Learned estimates of DFT results for known or invented materials (not calculations).

Within ML-r²SCAN+rVV10, Al4SbP3 in P-43m is found to have an average linear thermal expansivity at T = 300 K of 3.8 ×10⁻⁶ K⁻¹.
the (112) tetragonal CsAlS₂ surface in P-4m2 was studied in ML-r²SCAN+rVV10, where its γ_surf equals 0.36 J/m^2.
The (Nb_Ta + Ta_Nb) defect complex in cubic NbTa₃N₄ in Pm-3m (charge: 0) was studied in ML-r²SCAN, where its formation energy of a close antisite pair equals -0.46 eV.
the amorphous AlN₀.₂₇O₁.₀₉/Si interface was studied in ML-r²SCAN with hybrid band edges (remark: a learned potential made the glass; this method failed a lab check), where its conduction band lineup (insulator measured from the semiconductor) equals 1.29 eV.
C3H6N4O3 in C2/c was studied in ML-r²SCAN, where its K0 equals 17.4 GPa.
Within ML-r²SCAN, the (221) orthorhombic TiNb₂V₂B₆ surface in Cmmm is found to have a work function Φ of 4.42 eV.
Within ML-r²SCAN with hybrid band edges, the amorphous BiTaO₄/InGaAs₂ interface (remark: a learned potential made the glass; this method failed a lab check) is found to have a conduction band lineup (insulator measured from the semiconductor) of 1.76 eV.
amorphous Hf35Y34Zr25Al6 oxide was studied in ML-r²SCAN with HSE06's shift (remark: a learned potential made the glass; this method failed a lab check), where its predicted Eg (Tauc) equals 5.36 eV.
Within ML-r²SCAN, a La₃In contact to AlGaAs₂ (110) is found to have an interfacial energy of -1.90 J/m^2.
The (110) surface of LiRhMg2 in Fm-3m was studied in ML-GGA-PBEsol, where its γ_surf equals 1.16 J/m^2.
the Pd (111)/1L-BiOI contact was studied in ML-r²SCAN+rVV10, where its rigid work of separation equals 0.88 J/m^2.
Rb3MgHg2F9 in P-3m1 was studied in ML-r²SCAN, where its electron effective mass equals 0.53 m₀.